Machine-learning estimates, not calculations

cubic MgAu (110)/cubic YAg (111) interface by surrogate r2SCAN+rVV10 -> work of interfacial separation 2.09 J m⁻²
P-6c2 BaTiSi3O9(0001) on R-3m Ba2NF(0001) by surrogate r2SCAN+rVV10 -> work of interfacial separation 1.44 J m⁻²
Ama2 Sr2GeSe4(010) on P2/c ScTaO4(110) by surrogate r2SCAN+rVV10 -> work of interfacial separation 0.78 J m⁻²
I4/mmm NbPd3(112) on Fddd TiSi2(001) by surrogate r2SCAN+rVV10 -> work of interfacial separation 4 J m⁻²
hexagonal AlB2 (0001)/hexagonal Ti5Si3 (10-10) interface by surrogate r2SCAN+rVV10 -> work of interfacial separation 4.76 J m⁻²
Y (0001)/Y2SiO5 (001) interface by surrogate r2SCAN+rVV10 (remark: this method failed a lab check: a work of adhesion's change between two substrates) -> work of separation (WoS) 1.52 J m⁻²
Pmmn Cu3Al(001) on P63/mmc Nb2AlC(0001) by surrogate r2SCAN+rVV10 -> work of interfacial separation 4.17 J m⁻²
monoclinic TaSb2 (001)/tetragonal Hf3Ge2 (110) interface by surrogate r2SCAN+rVV10 -> work of interfacial separation 3.68 J m⁻²
tetragonal Ti5Se4 (110)/orthorhombic MgGeN2 (100) interface by surrogate r2SCAN+rVV10 (remark: this method failed a lab check: work of separation) -> work of interfacial separation 1.42 J m⁻²
Pm-3m NbIr3(100) on F-43m ScPdSb(100) by surrogate r2SCAN+rVV10 (remark: this method failed a lab check: work of separation) -> work of interfacial separation 3.52 J m⁻²
orthorhombic MgGeN2 (010)/orthorhombic Gd3NbO7 (010) interface by surrogate r2SCAN+rVV10 -> work of interfacial separation 1.26 J m⁻²
Fm-3m MgO(100) on R-3m RbHoO2(10-14) by surrogate r2SCAN+rVV10 -> work of interfacial separation 0.57 J m⁻²
trigonal Ta2C (0001)/tetragonal NbBO4 (100) interface by surrogate r2SCAN+rVV10 (remark: this method failed a lab check: work of separation) -> work of interfacial separation 2.82 J m⁻²
R-3m KLaTe2(10-14) on Fm-3m NaBr(100) by surrogate r2SCAN+rVV10 -> work of interfacial separation 0.25 J m⁻²
tetragonal Sr2ZnN2 (110)/monoclinic Ag2ZnSiS4 (010) interface by surrogate r2SCAN+rVV10 -> work of interfacial separation 0.8 J m⁻²
Pm-3m TiTc(110) on P42/mnm MgF2(110) by surrogate r2SCAN+rVV10 (remark: this method failed a lab check: work of separation) -> work of interfacial separation 0.76 J m⁻²
Sn(100) on Ga2O3(11−20) (corundum structure) by surrogate r2SCAN+rVV10 (remark: this method failed a lab check: a work of adhesion's change between two substrates) -> work of separation (WoS) 0.59 J m⁻²
Cd (0001)/LaPO4 (001) interface by surrogate r2SCAN+rVV10 (remark: this method failed a lab check: a work of adhesion's change between two substrates) -> work of separation (WoS) 0.43 J m⁻²
tetragonal TiAl3 (112)/hexagonal Os (0001) interface by surrogate r2SCAN+rVV10 -> work of interfacial separation 4.57 J m⁻²
cubic ZrRh3 (111)/hexagonal InGaO3 (0001) interface by surrogate r2SCAN+rVV10 (remark: this method failed a lab check: work of separation) -> work of interfacial separation 2.08 J m⁻²
cubic HfC (100)/cubic K (100) interface by surrogate r2SCAN+rVV10 -> work of interfacial separation 0.55 J m⁻²
Im-3m Fe(110) on P63/mmc LaSeF(0001) by surrogate r2SCAN+rVV10 (remark: this method failed a lab check: work of separation) -> work of interfacial separation 0.97 J m⁻²
Nb (110)/Y2SiO5 (001) interface by surrogate r2SCAN+rVV10 (remark: this method failed a lab check: a work of adhesion's change between two substrates) -> work of separation (WoS) 1.41 J m⁻²
P63/mmc PdTe(10-10) on P4/mbm V3B2(100) by surrogate r2SCAN+rVV10 -> work of interfacial separation 2.65 J m⁻²
Re(0001) on GeO2(100) (rutile structure) by surrogate r2SCAN+rVV10 (remark: this method failed a lab check: a work of adhesion's change between two substrates) -> work of separation (WoS) 1.71 J m⁻²
cubic HgF2 (110)/orthorhombic LaGaO3 (100) interface by surrogate r2SCAN+rVV10 -> work of interfacial separation 1.97 J m⁻²
Fd-3m LaRh2(100) on Fm-3m CoSi2(110) by surrogate r2SCAN+rVV10 -> work of interfacial separation 3.77 J m⁻²
Bi(0001) on O-ended PdCoO2(0001) (delafossite structure) by surrogate r2SCAN+rVV10 (remark: this method has passed no lab check, and failed one on pairs that react) -> work of separation (WoS) 1.52 J m⁻²
cubic ScRh3 (100)/tetragonal ZnGa2Te4 (100) interface by surrogate r2SCAN+rVV10 (remark: this method failed a lab check: work of separation) -> work of interfacial separation 2.58 J m⁻²
rhombohedral MoB2 (10-14)/hexagonal WB2 (10-12) interface by surrogate r2SCAN+rVV10 -> work of interfacial separation 4.56 J m⁻²
tetragonal TaO2 (101)/orthorhombic Nb3B4 (001) interface by surrogate r2SCAN+rVV10 -> work of interfacial separation 3.02 J m⁻²
rhombohedral KNO3 (11-20)/monoclinic Y2S3 (10-1) interface by surrogate r2SCAN+rVV10 -> work of interfacial separation 0.62 J m⁻²